Surrogate-model predictions

[estimated r2SCAN+rVV10] BiAlO3(11-20) covered by CuGaS2(110): work of separation (WoS) = 1.3 J/m²
[estimated r2SCAN+rVV10] β-W(110) covered by LuMg(110): work of separation (WoS) = 3.8 J/m²
[estimated r2SCAN+rVV10] RuIn3(101) covered by LaYO3(100): work of separation (WoS) = 1.1 J/m²
[estimated r2SCAN+rVV10] Cu2S(101) covered by AgBr(110): work of separation (WoS) = 0.6 J/m²
[estimated r2SCAN+rVV10] TiAlN2(001) [rock salt (100)] covered by TmAu(100): work of separation (WoS) = 2.4 J/m²
[estimated r2SCAN+rVV10] SiO2(110) [I-42d] covered by Pt2Ge(10-10) (remark: this method failed a lab check: work of separation): work of separation (WoS) = 1.5 J/m²
[estimated r2SCAN+rVV10] R-3m Ba3Nb2O8(01-12) on Pnma CuSbS2(001): work of separation (WoS) = 0.7 J/m²
[estimated r2SCAN+rVV10] ZrGe(001) covered by Hf5Ge3(0001): work of separation (WoS) = 3.1 J/m²
[estimated r2SCAN+rVV10] BaO2(001) covered by RbNdS2(10-11): work of separation (WoS) = 0.3 J/m²
[estimated r2SCAN+rVV10] Pd(111) covered by Bi2Ir2O7(110): work of separation (WoS) = 2.4 J/m²
[estimated r2SCAN+rVV10] Pm-3m HfRu(110) on P42/mnm RuO2(101): work of separation (WoS) = 4.3 J/m²
[estimated r2SCAN+rVV10] Ba2ZrO4(110) covered by CuAlS2(101): work of separation (WoS) = 1.2 J/m²
[estimated r2SCAN+rVV10] Pnma PtSi(100) on P-1 Bi4O7(100) (remark: this method failed a lab check: work of separation): work of separation (WoS) = 2.4 J/m²
[estimated r2SCAN+rVV10] VP(10-10) covered by SiTe2(0001): work of separation (WoS) = 0.6 J/m²
[estimated r2SCAN+rVV10] MnGa(001) covered by TaB(111): work of separation (WoS) = 4.3 J/m²
[estimated r2SCAN+rVV10] Ba(110)/Nb2O5(100) interface (remark: this method failed a lab check: a work of adhesion's change between two substrates): interfacial cleavage energy = 1.7 J/m²